Within ML-r2SCAN+rVV10, CuZn(110) on Bi2O3(010) (bismite structure) (remark: this method failed a lab check) is found to have a work of separation W_sep of 0.64 J/m2.
Within ML-r2SCAN+rVV10, a titanium nitride (001) coating on rock salt-type hafnium carbide (110) (remark: this method failed a lab check) is found to have a work of separation W_sep of 2.92 J/m2.